Estimates from a network trained on simulations for known or invented materials (not calculations).

* monoclinic Li2Sn4Se6O27 (space group C2/m): ML-r²SCAN formation energy per atom -1.13 eV atom⁻¹
* monoclinic MgCdZn2O4 (space group Pm): ML-r²SCANh formation energy per atom -1.84 eV atom⁻¹
* tetragonal Ti4Sb2N (space group I4/mmm): ML-r²SCAN formation energy per atom -0.92 eV atom⁻¹
* rhombohedral RbAgSn2Te (space group R3m): ML-r²SCAN+rVV10 formation energy per atom -0.33 eV atom⁻¹
* tetragonal Y2IrPt3Ge4 (space group P-4m2): ML-r²SCAN formation energy per atom -0.93 eV atom⁻¹
* orthorhombic Lu2V12Ga4Sn (space group Pmm2): ML-r²SCAN formation energy per atom -0.23 eV atom⁻¹
* monoclinic MnBe2AlNiIrO8 (space group P2_1/c): ML-r²SCAN+U formation energy per atom -2.21 eV atom⁻¹
* tetragonal Hf2In3Sn4O8 (space group P4/mmm): ML-r²SCAN formation energy per atom -1.91 eV atom⁻¹